Properties predicted by machine learning (not calculations).

ScSi3 [I4/mmm], neutral vacancy on the scandium sublattice, Sc-rich / ML-DFT-r2SCAN / formation enthalpy: 2.88 eV
CdBi2S4 [Fd-3m], neutral S vacancy, S-rich / ML-DFT-r2SCAN / formation enthalpy: 2.04 eV
ZrV3 [Pm-3m], neutral vacancy on the zirconium sublattice, Zr-rich / ML-DFT-r2SCAN / formation enthalpy: 2.62 eV
Ca24Ga6SnSb2 [P2221], neutral vacancy on the tin sublattice, Sn-rich / ML-DFT-r2SCAN / formation enthalpy: 3.10 eV
Ba2Sc3Sn4 [P21/c], neutral vacancy on the tin sublattice, Sn-rich / ML-DFT-r2SCAN / formation enthalpy: 2.44 eV
Na2GeO4 [Pnma], neutral vacancy on the germanium sublattice, Ge-rich / ML-DFT-r2SCAN / formation enthalpy: 7.94 eV
double perovskite barium yttrium niobate, neutral vacancy on the oxygen sublattice, O-rich / ML-DFT-r2SCAN / formation enthalpy: 6.75 eV
SRO214 [P21/c], neutral vacancy on the oxygen sublattice, O-rich / ML-DFT-r2SCAN / formation enthalpy: 3.75 eV